Estimated by a model fitted to DFT

ML-predicted r2SCAN+rVV10 predicts that I-42d AgGaS2(103) on P-3m1 MgBe2N2(10-11) has a work of separation of 0.5 J/m².
ML-predicted r2SCAN+rVV10 predicts that the Cu2O(110)/GaSb(110) interface has a work of separation of 1 J/m².
ML-predicted r2SCAN+rVV10 predicts that the Ga(001)/BP(100) interface (remark: this method failed a lab check: work of separation) has a work of separation of 2.4 J/m².
ML-predicted r2SCAN+rVV10 gives the Bi(01-12)/P2O5(100) interface (remark: this method failed a lab check: work of separation) a work of separation of 0.2 J/m².
ML-predicted r2SCAN+rVV10 gives the Ni(100)/Cr3Si(100) interface a work of separation of 4.8 J/m².
ML-predicted r2SCAN+rVV10 predicts that the ZrSiS(001)/In(110) interface has a work of separation of 0.5 J/m².
ML-predicted r2SCAN+rVV10 gives the Cs(100)/Nb3Sn(100) interface a work of separation of 0.8 J/m².
ML-predicted r2SCAN+rVV10 predicts that AgMg(110) on Ta2O5(100) (B-type pentoxide structure) (remark: this method failed a lab check: a work of adhesion's change between two substrates) has a work of separation of 1.1 J/m².
ML-predicted r2SCAN+rVV10 predicts that the Ag2BaGeS4(001)/InOF(011) interface has a work of separation of 0.9 J/m².
ML-predicted r2SCAN+rVV10 predicts that the Mn3Ga(001)/Gd3GaO6(110) interface (remark: this method failed a lab check: work of separation) has a work of separation of 1.5 J/m².
ML-predicted r2SCAN+rVV10 predicts that the Cs(110)/Mo2N(001) interface has a work of separation of 0.8 J/m².
ML-predicted r2SCAN+rVV10 predicts that the BaAl2O4(0001)/CaSb2O6(11-20) interface has a work of separation of 2.3 J/m².